Approximate values: calculated results with some random noise added.

For the O-O pair (O_{N}–O_{N}) in beta-Si3N4 (P63/m, hexagonal), we find the approximate r²SCAN metastable charge-state transition level (0/-1) referenced to the VBM to be about 3.86 eV.
For the E_bind for As_{Si}⁺¹ + N_{C}⁺¹ ⇌ (As_{Si}-N_{C})⁺² (positive means attraction) for the As-N pair (As_{Si}–N_{C}) in 4H-SiC, the approximate r²SCAN value is -0.57 eV.
For Sb incorporated on Ge or Si sites at the boundary between the Ge layer and the underlying Si(111) (1.95×10¹⁴ per cm²), approximate r²SCAN gives the E(impurity at interface) − E(impurity in bulk Ge) as about -0.21 eV.
Note on F on O's site next to In on Hf's site in monoclinic HfO2 (P21/c): metastable charge-state transition level (-1/-2) under the CBM with approximate HSE is about 0.77 eV.
Evaluating the site-energy difference ΔE (In0.5Ga0.5P interior − GaAs interior) for oxygen substituted for arsenic or phosphorus at the interface between In0.5Ga0.5P and the GaAs(001) substrate (1.56×10¹⁴ per cm²) with approximate r²SCAN gives about -0.52 eV.
Evaluating the E_bind for Mg_{Hf}⁻² + V_{O}⁻² ⇌ (Mg_{Hf}-V_{O})⁻⁴ (positive means attraction) for Mg on Hf's site next to a vacancy of O in HfO2 (Pca21) with approximate HSE gives -0.51 eV.
For the metastable charge-state transition level (-2/-3) referenced to the VBM of La on Hf's site next to W on Hf's site in HfZrO4 (Pc, an ordered alloy), approximate HSE yields about 4.95 eV.
Approximate r2SCAN+rVV10 with HSE06 band edges puts the valence band offset (TiNBr relative to WSe2) for a bilayer with WSe2 on top of TiNBr (remark: unreliable, as it has next to no gap; this method failed a lab check: barrier for holes) at -2.05 eV.
The approximate HSE06 + SOC result for the conduction band offset (InAs0.5625Sb0.4375 relative to In0.8125Ga0.1875As0.875Sb0.125) of the In0.8125Ga0.1875As0.875Sb0.125/InSb0.4375As0.5625 interface (substrate: InP0.5Sb0.5(001)) (remark: a layer has next to no gap) is 0.07 eV.
The energy of the highest saddle point for an impurity jump obtained with approximate HSE for diffusion of the Fe_{Ga}-V_{Ga} complex in GaN (-3 charge state, unpaired electrons: 5) is about 1.23 eV.
For N on O's site next to a vacancy of La in rhombohedral LaAlO3 (R-3c), the approximate PBE0 charge-state transition level (+3/+2) referenced to the VBM is 0.6 eV.
[approximate r2SCAN+rVV10 with HSE06 band edges] The valence band offset (YBO3 relative to Sr3BiN) for YBO3(100) (Cmcm) on a Sr3BiN(110) (Pm-3m) substrate is -3.78 eV.
For the C_Si defect at film site 1 of Si/a-Ti0.50Si0.50 interface sample 11 (coordination environment: 6 Ti, 2 Si), the bulk-to-site segregation energy at the approximate HSE06 + SOC level of theory is 0.56 eV.
The segregation energy normalised per defect obtained with approximate r2SCAN (Ansatz, on a learned potential's structure, mesh ang: 32) for a Σ3(112) grain boundary in W with F at interstitial site 1, Si at interstitial site 3 and substitutional P at the compressed site, in a 3-fold supercell is about -0.1 eV.
When O on P's site next to P on In's site in zinc-blende InP (F-43m) is treated with approximate HSE, the E_bind for E_F = E_v + E_g/2 (positive means attraction) is about 1.6 eV.
Approximate r²SCAN puts the migration energy (E_m) for three-dimensional transport for diffusion of the C_{N}-V_{N} complex in ZrN (Fm-3m, cubic, rock-salt) at about 4.69 eV.
Based on approximate r2SCAN+rVV10, the ideal work of separation for CuAu(001) (P4/mmm) on an AgSbF6(100) (Ia-3) substrate (remark: this method failed a lab check: work of separation) is estimated at 1.45 J/m².
With approximate r²SCAN, the energy of the highest saddle point for an impurity jump for Sn migration by the vacancy mechanism in YOF (R-3m, rhombohedral, on Y's site, paired with a vacancy of Y, charge -2) is 1.95 eV.
